Surrogate-model predictions

Calculations on P4/mmm CoPt(101) on P212121 Rb2S5(001) with ML-estimated r2SCAN+rVV10 (remark: this method failed a lab check: work of separation) yield an interface separation energy of 1.68 J/m^2.
Calculations on the tetragonal Ti2N (110)/cubic MgO (100) interface with ML-estimated r2SCAN+rVV10 (remark: this method failed a lab check: work of separation) yield an interface separation energy of 1.7 J/m^2.
Calculations on the cubic Sc3InN (110)/tetragonal HfSiO4 (101) interface with ML-estimated r2SCAN+rVV10 (remark: this method failed a lab check: work of separation) yield an interface separation energy of 2.39 J/m^2.
Calculations on the cubic Ni (100)/tetragonal Ta5Ge3 (110) interface with ML-estimated r2SCAN+rVV10 yield an interface separation energy of 5.05 J/m^2.
With ML-estimated r2SCAN+rVV10, we obtain for the cubic CuS2 (110)/hexagonal Nb2GaC (0001) interface an interface separation energy of 4.68 J/m^2.
With ML-estimated r2SCAN+rVV10, we obtain for Fm-3m Co(110) on I4/mmm Pt2Si(100) an interface separation energy of 3.4 J/m^2.
Calculations on P4/mmm NbIr(101) on P63/mmc BaAgSb(0001) with ML-estimated r2SCAN+rVV10 (remark: this method failed a lab check: work of separation) yield an interface separation energy of 0.79 J/m^2.
Calculations on the rhombohedral Ag3AsSe3 (11-20)/rhombohedral RbErO2 (10-14) interface with ML-estimated r2SCAN+rVV10 yield an interface separation energy of 0.75 J/m^2.
With ML-estimated r2SCAN+rVV10, we obtain for the orthorhombic SrNbO3 (100)/orthorhombic BaCl2 (100) interface (remark: this method failed a lab check: work of separation) an interface separation energy of 0.53 J/m^2.
With ML-estimated r2SCAN+rVV10, we obtain for the hexagonal La (0001)/cubic TmIn3 (100) interface an interface separation energy of 2.3 J/m^2.
Calculations on the cubic YbPd (110)/trigonal HfTe2 (0001) interface with ML-estimated r2SCAN+rVV10 yield an interface separation energy of 1.39 J/m^2.
Calculations on the tetragonal Ba2ZrO4 (001)/cubic GeTe (100) interface with ML-estimated r2SCAN+rVV10 yield an interface separation energy of 0.87 J/m^2.
With ML-estimated r2SCAN+rVV10, we obtain for the cubic NdPt2 (110)/cubic MgPd (110) interface an interface separation energy of 2.61 J/m^2.
With ML-estimated r2SCAN+rVV10, we obtain for the orthorhombic ZrSi2 (001)/hexagonal WC (10-11) interface an interface separation energy of 3.56 J/m^2.
Calculations on C2/m Pt3Si(11-1) on Fm-3m YP(100) with ML-estimated r2SCAN+rVV10 yield an interface separation energy of 2.17 J/m^2.
Calculations on a Ce (111) coating on B-ended VB2 (0001) (aluminium diboride structure) with ML-estimated r2SCAN+rVV10 (remark: this method has passed no lab check, and failed one on pairs that react) yield a work of interfacial separation per unit area of 4.48 J/m^2.
With ML-estimated r2SCAN+rVV10, we obtain for Fd-3m ZrW2(100) on Pm-3n Nb3Au(100) an interface separation energy of 5.95 J/m^2.
With ML-estimated r2SCAN+rVV10, we obtain for the orthorhombic YGe (111)/trigonal SrMg2Bi2 (10-11) interface (remark: this method failed a lab check: work of separation) an interface separation energy of 0.95 J/m^2.
With ML-estimated r2SCAN+rVV10, we obtain for the rhombohedral BiAlO3 (11-20)/hexagonal LiO (11-20) interface an interface separation energy of 1.58 J/m^2.
Calculations on P21/c Pt5Se4(001) on R-3m NaLuS2(10-14) with ML-estimated r2SCAN+rVV10 (remark: this method failed a lab check: work of separation) yield an interface separation energy of 0.73 J/m^2.
With ML-estimated r2SCAN+rVV10, we obtain for Pm-3m TbHg(100) on R-3m KErTe2(0001) (remark: this method failed a lab check: work of separation) an interface separation energy of 0.92 J/m^2.
Calculations on P63/mmc AuSn(10-10) on P-3m1 SiTe2(0001) with ML-estimated r2SCAN+rVV10 yield an interface separation energy of 0.63 J/m^2.
With ML-estimated r2SCAN+rVV10, we obtain for the rhombohedral SrSn2As2 (0001)/rhombohedral HgIn (01-12) interface an interface separation energy of 0.58 J/m^2.
Calculations on the cubic TbTe (100)/tetragonal PbF4 (001) interface with ML-estimated r2SCAN+rVV10 (remark: this method failed a lab check: work of separation) yield an interface separation energy of 5.09 J/m^2.
With ML-estimated r2SCAN+rVV10, we obtain for the cubic YMg (110)/monoclinic GdNbO4 (010) interface (remark: this method failed a lab check: work of separation) an interface separation energy of 1.6 J/m^2.
With ML-estimated r2SCAN+rVV10, we obtain for Fm-3m Al(111) on Pm-3m PdCu3(110) an interface separation energy of 3.42 J/m^2.
Calculations on the tetragonal TiGa3 (001)/cubic BaS (100) interface with ML-estimated r2SCAN+rVV10 (remark: this method failed a lab check: work of separation) yield an interface separation energy of 0.79 J/m^2.
With ML-estimated r2SCAN+rVV10, we obtain for the tetragonal Ni2B (101)/hexagonal V2AlC (0001) interface an interface separation energy of 5.41 J/m^2.
With ML-estimated r2SCAN+rVV10, we obtain for the cubic Au (110)/cubic Ti3InN (100) interface an interface separation energy of 3.07 J/m^2.
Calculations on P42/mnm MoO2(001) on I4/mcm Ta5Si3(211) with ML-estimated r2SCAN+rVV10 yield an interface separation energy of 2.69 J/m^2.
Calculations on the cubic Na (100)/tetragonal Co2B (110) interface with ML-estimated r2SCAN+rVV10 yield an interface separation energy of 1.82 J/m^2.
Calculations on Pm-3m MgAg(100) on Cmc21 MoP2(010) with ML-estimated r2SCAN+rVV10 yield an interface separation energy of 2 J/m^2.